| formula | space group | system | method | remark | (+/0) donor level above the valence band [eV] |
|---|---|---|---|---|---|
| Ca4LaO(BO3)3 | Cm | Hf on La's site | ML-DD-RSH-CAM | further charges may be stable | 7.07 |
| silver gallium aluminum oxide (Ag$_{2}$GaAlO$_{4}$) | P$\bar{3}$m1 | Si dopant on an Al site (Si$_{\mathrm{Al}}$) | ML-HSE06 | further charges may be stable | 2.41 |
| AgMg2PSe4 | Pmn21 | interstitial Se | ML-DD-RSH-CAM | further charges may be stable | 0.69 |
| MoOF3 | P21/c | Mo on F's site | ML-HSE06 | further charges may be stable | 1.90 |
| NdWO$_{4}$Cl | P$\bar{1}$ | F dopant on an O site (F$_{\mathrm{O}}$) | ML-HSE06 | further charges may be stable; 4f levels left out | 3.22 |
| barium peroxide | C2/c | Cl dopant on an O site (Cl$_{\mathrm{O}}$) | ML-r2SCAN+rVV10 with HSE06 band edges | further charges may be stable | 1.47 |
| lithium hexafluorosilicate | P321 | F monovacancy (V$_{\mathrm{F}}$) | ML-DD-RSH-CAM | further charges may be stable | 8.97 |
| mercury cadmium telluride (HgCdTe$_{2}$) | P3m1 | H interstitial (H$_{\mathrm{i}}$) | ML-r2SCAN+rVV10 with HSE06 band edges | further charges may be stable | 0.61 |
| magnesium mercury cadmium selenide (Mg$_{2}$HgCdSe$_{4}$) | I$\bar{4}$2m | Cr dopant on a Mg site (Cr$_{\mathrm{Mg}}$) | ML-r2SCAN+rVV10 with HSE06 band edges | further charges may be stable | 0.92 |
| barium indium gallium oxide (Ba$_{2}$InGaO$_{5}$) | Imma | La dopant on a Ba site (La$_{\mathrm{Ba}}$) | ML-HSE06 | further charges may be stable | 2.92 |
| indium tantalate | Cmcm | N dopant on an O site (N$_{\mathrm{O}}$) | ML-r2SCAN with HSE06 band edges | further charges may be stable | 0.88 |
| Cu2CdGeSe2S2 | Fmm2 | Sb on Ge's site | ML-HSE06 | further charges may be stable | 0.88 |
| zirconium tin sulfide (Zr$_{3}$Sn$_{2}$S$_{8}$) | C2/m | Zr on the Sn site (Zr$_{\mathrm{Sn}}$) | ML-r2SCAN+rVV10 with HSE06 band edges | further charges may be stable | 1.18 |
| zinc germanium nitride | I$\bar{4}$2d | N monovacancy (V$_{\mathrm{N}}$) | ML-r2SCAN with HSE06 band edges | further charges may be stable | 2.57 |
| rubidium tetraperoxomolybdate(VI) | P2$_{1}$/c | O monovacancy (V$_{\mathrm{O}}$) | ML-DD-RSH-CAM | further charges may be stable | 2.43 |
| RbCd3Ag5Se6 | R3 | In on Cd's site | ML-r2SCAN+rVV10 with HSE06 band edges | further charges may be stable | 0.97 |